Estimates for ideal, clean interfaces

monoclinic TiO(20-1)/hexagonal InGaO<sub>3</sub>(10-10) / estimated r2SCAN+rVV10 (remark: this method failed a lab check: work of separation) / ideal work of separation 2.1 J/m2
Pmmn RuB2(110) on R-3m CuInO2(11-20) / estimated r2SCAN+rVV10 (remark: this method failed a lab check: work of separation) / ideal work of separation 2.2 J/m2
Cu3Au(111) on Ti-ended Ti2AlN(0001) (211 MAX structure) / estimated r2SCAN+rVV10 (remark: this method has passed no lab check, and failed one on pairs that react) / ideal work of separation 4.3 J/m2
P21/m MoTe2(001) on P-3m1 MgAl2C2(10-11) / estimated r2SCAN+rVV10 (remark: this method failed a lab check: work of separation) / ideal work of separation 0.8 J/m2
ferroelectric orthorhombic HfO<sub>2</sub>(100)/rhombohedral BaTiF<sub>6</sub>(10-10) / estimated r2SCAN+rVV10 / ideal work of separation 1.3 J/m2
Pnma TiB(210) on Pnma SnSe(100) / estimated r2SCAN+rVV10 (remark: this method failed a lab check: work of separation) / ideal work of separation 1.5 J/m2
trigonal SrSb<sub>2</sub>O<sub>6</sub>(10-12)/tetragonal CaHCl(001) / estimated r2SCAN+rVV10 / ideal work of separation 0.6 J/m2
C2/c Nb2O5(100) on I41/amd BaCu2O2(100) / estimated r2SCAN+rVV10 / ideal work of separation 1.6 J/m2
tetragonal AgAlSe<sub>2</sub>(101)/half-Heusler YNiSb(110) / estimated r2SCAN+rVV10 / ideal work of separation 1.4 J/m2
hexagonal Ru(10-10)/orthorhombic perovskite NaMgF<sub>3</sub>(010) / estimated r2SCAN+rVV10 (remark: this method failed a lab check: work of separation) / ideal work of separation 0.7 J/m2
C2/m Ga2O3(100) on P42/mnm GeO2(110) / estimated r2SCAN+rVV10 / ideal work of separation 0.7 J/m2
Sr(111)–tetragonal zirconia-type HfO<sub>2</sub>(101) interface / estimated r2SCAN+rVV10 (remark: this method failed a lab check: a work of adhesion's change between two substrates) / ideal work of separation 0.9 J/m2
3C-Ag(111)/tetragonal CrO<sub>2</sub>(110) / estimated r2SCAN+rVV10 / ideal work of separation 1.4 J/m2
cubic LaPd<sub>3</sub>(111)/trigonal Sc<sub>2</sub>C(10-10) / estimated r2SCAN+rVV10 / ideal work of separation 2.4 J/m2
hexagonal Hf<sub>5</sub>Si<sub>3</sub>(10-10)/monoclinic Ga<sub>2</sub>Se<sub>3</sub>(010) / estimated r2SCAN+rVV10 (remark: this method failed a lab check: work of separation) / ideal work of separation 2.5 J/m2
V(110)–NiSi(210) interface / estimated r2SCAN+rVV10 (remark: this method has passed no lab check, and failed one on pairs that react) / ideal work of separation 4.4 J/m2
NaCl-type ThP(100)/rutile-type IrO<sub>2</sub>(100) / estimated r2SCAN+rVV10 / ideal work of separation 3.3 J/m2
Y(0001)–B<sub>2</sub>O<sub>3</sub>(01−11) interface / estimated r2SCAN+rVV10 (remark: this method failed a lab check: a work of adhesion's change between two substrates) / ideal work of separation 1.1 J/m2
tetragonal Hf<sub>3</sub>Si<sub>2</sub>(100)/orthorhombic GeS(001) / estimated r2SCAN+rVV10 (remark: this method failed a lab check: work of separation) / ideal work of separation 2.7 J/m2
MgCu2-type YNi<sub>2</sub>(110)/rhombohedral PtTe(0001) / estimated r2SCAN+rVV10 / ideal work of separation 2.2 J/m2
P63/mcm Hf5Si3(0001) on P6/mmm AlB2(0001) / estimated r2SCAN+rVV10 / ideal work of separation 3.7 J/m2
hexagonal Ti(10-10)/body-centered cubic Nb(110) / estimated r2SCAN+rVV10 / ideal work of separation 4.2 J/m2
body-centered cubic Nb(110)/monoclinic Nb<sub>2</sub>O<sub>5</sub>(100) / estimated r2SCAN+rVV10 (remark: this method failed a lab check: work of separation) / ideal work of separation 3.6 J/m2
P63/mmc Ti3SiC2(0001) on 6H SiC(0001)B / estimated r2SCAN+rVV10 (remark: this method failed a lab check: work of separation) / ideal work of separation 6.3 J/m2
tetragonal PbTiO<sub>3</sub>(100)/orthorhombic Nd<sub>2</sub>S<sub>3</sub>(101) / estimated r2SCAN+rVV10 / ideal work of separation 1.4 J/m2
I4/mcm Hf2Ge(101) on Fm-3m PrH2(111) / estimated r2SCAN+rVV10 / ideal work of separation 1.8 J/m2
P63/mmc Ti3AlC2(0001) on R-3 CaSnF6(11-20) / estimated r2SCAN+rVV10 (remark: this method failed a lab check: work of separation) / ideal work of separation 3.5 J/m2
Pm-3m MgAg(100) on P63/mmc Co(0001) / estimated r2SCAN+rVV10 / ideal work of separation 2.7 J/m2
hexagonal BaAgSb(0001)/rhombohedral Bi<sub>2</sub>Se<sub>3</sub>(0001) / estimated r2SCAN+rVV10 / ideal work of separation 0.5 J/m2
tetragonal Mo<sub>5</sub>Si<sub>3</sub>(101)/orthorhombic Fe<sub>3</sub>Al<sub>2</sub>Si<sub>4</sub>(010) / estimated r2SCAN+rVV10 / ideal work of separation 3.8 J/m2
Sc(0001)–ScPO<sub>4</sub>(100) interface / estimated r2SCAN+rVV10 (remark: this method failed a lab check: a work of adhesion's change between two substrates) / ideal work of separation 1.5 J/m2
Cu3Au-type VIr<sub>3</sub>(100)/orthorhombic K<sub>2</sub>PtS<sub>2</sub>(011) / estimated r2SCAN+rVV10 (remark: this method failed a lab check: work of separation) / ideal work of separation 1.3 J/m2